## (110) Sr3MgCoO6 surface (space group C2/c, no. 15)
ML-r2SCAN+U results
ionisation energy: 3.50 eV

## NbBr2F2 (space group Immm, no. 71)
ML-HSE06+D3 results
E_f: -2.10 eV atom⁻¹

## (10-11) LiTa2Te6 surface (space group P-31m, no. 162)
ML-r2SCAN+D4 results
work function: 5.05 eV

## Pb(100)–1L-MoSSe (S side down) interface
ML-r2SCAN+rVV10 results
work of adhesion W_adh for rigid separation: 0.42 J m-2

## Sr7LaIr4Nb4S24 (space group P1, no. 1)
ML-DFT (r2SCAN) results
estimated electronic band gap: 0.00 eV

## TiIrGa2 (space group Cmcm, no. 63)
ML-DFT (r2SCAN) results
modulus of elasticity in shear: 54 GPa

## (0001) Hf9O2N4 surface (space group P-3c1, no. 165)
ML-DFT (r2SCAN) results
work function: 4.28 eV

## Sr3CaHf2O9 (space group P-1, no. 2)
ML-DFT (r2SCAN) results
modulus of elasticity in shear: 66 GPa

## (0001) KSn6Te8 surface (space group P-3, no. 147)
ML-r2SCAN+rVV10 results
surface energy: 0.24 J m-2

## interface of In0.25Al0.75As0.3125P0.6875 with InxGa1−xP (x = 0.6875), pseudomorphic on GaAs(001)
ML-HSE06 + SOC results
remark: this method failed a lab check
conduction band lineup (In0.6875Ga0.3125P measured from In0.25Al0.75As0.3125P0.6875): -0.08 eV

## Zr5Fe4Pd (space group P4/mmm, no. 123), neutral Pd-site vacancy (VPd), μ_Pd at the Pd-rich limit
ML-DFT (r2SCAN) results
E_f: 1.78 eV

## (0001) Hf3In2C2 surface (space group R-3m, no. 166)
ML-DFT (r2SCAN) results
work function: 4.20 eV

## CaCrO4(100) [I41/amd]/Cs2P3(100) [Fmmm] heterojunction
ML-r2SCAN+rVV10 with HSE06 band edges results
valence band lineup (CaCrO4 measured from Cs2P3): -3.38 eV

## Cs2Rb2Pb2WS8 (space group P-1, no. 2), temperature: 300
ML-r2SCAN+rVV10 results
isotope-pure κ_ph at room temperature, averaged over directions (BTE, r2SCAN): 0.297 W/(m K)

## Mg2Zn12CuPt3 (space group Immm, no. 71)
ML-DFT (r2SCAN) results
bare plasma frequency ω_pl: 5.33 eV

## Ba2WO5 (space group P4mm, no. 99), O vacancy diffusion, ion charge: 2, path: the easiest
ML-HSE06 on a learned potential's paths results
migration barrier: 0.55 eV

## (011) Ga3Bi4As2 surface (space group P-1, no. 2)
ML-r2SCAN+rVV10 results
work function: 4.23 eV

## NdRe2N2B (space group Pm-3m)
ML-DFT (r2SCAN) results
E_f: -0.63 eV atom⁻¹

## interface of LaAlxSc1−xO3 (x = 0.5) with AgSbO3, pseudomorphic on SrTiO3(001)
an ML model of a dielectric-dependent hybrid + SOC results
remark: this method failed a lab check
valence band lineup (LaAl0.5Sc0.5O3 measured from AgSbO3): -0.74 eV

## (112) SrPtGe3 surface (space group I4mm, no. 107)
ML-DFT (r2SCAN) results
surface energy: 0.83 J m-2

## AlNbO4 (space group I41md)
ML-r2SCAN, quasi-harmonic to first order results
mean linear thermal expansion coefficient at room temperature from r2SCAN: 6.3 10⁻⁶/K

## (100) Co15O14 surface (space group C2/m, no. 12)
ML-RPBE results
E_ads(H) from RPBE: -0.14 eV

## Ni(001) on top of LaScO3(100)
ML-r2SCAN+rVV10 with HSE06 band edges results
electron barrier height: 2.27 eV

## V4Fe8SiSn3 (space group P4/mmm)
ML-DFT (r2SCAN) results
estimated electronic band gap: 0.00 eV